Learned estimates of DFT results (not calculations)

Ag3RhHfO5 in P-31m by ML-HSE06 => estimated least direct gap 2.56 eV
triclinic Cs20Zr18O in P-1 by ML-r²SCAN+rVV10 => estimated least direct gap 0.47 eV
TlF3·H2O in Cm by ML-r²SCAN+rVV10 => estimated least direct gap 2.78 eV
tetragonal ZrAlCuS4 in P4_122 by ML-r²SCAN => estimated least direct gap 0.53 eV
monoclinic CuCa2P2 in P2_1/c by ML-HSE06 => estimated least direct gap 1.26 eV
monoclinic Cr3Al2I8Br4 in P2_1/m by ML-HSE06 => estimated least direct gap 2.27 eV
tetragonal NbNa2AsN4 in I-4 by ML-HSE06 => estimated least direct gap 4.10 eV
trigonal CeCaKCl6 in P-31c by ML-HSE06 => estimated least direct gap 4.59 eV
monoclinic C8H14As2O7S2 in P2/c by ML-r²SCAN+rVV10 => estimated least direct gap 4.02 eV
tetragonal Cu2BiDyO2S2 in P4mm by ML-HSE06 (remark: 4f levels left out) => estimated least direct gap 1.71 eV
Ga3SbO7 in P-1 by ML-r²SCAN => estimated least direct gap 2.62 eV
orthorhombic CoKRbH4 in Cmcm by ML-r²SCAN => estimated least direct gap 1.36 eV
monoclinic VNa3Te3 in P2_1/c by ML-r²SCAN+rVV10 => estimated least direct gap 0.73 eV
Ag2MgPS4 in I-4 by ML-HSE06 => estimated least direct gap 2.20 eV
tetragonal Ti2Y2O5S2 in I4/mmm by ML-r²SCAN => estimated least direct gap 1.28 eV
tetragonal ZrKRb2SeBrF4 in I4mm by ML-HSE06 => estimated least direct gap 4.75 eV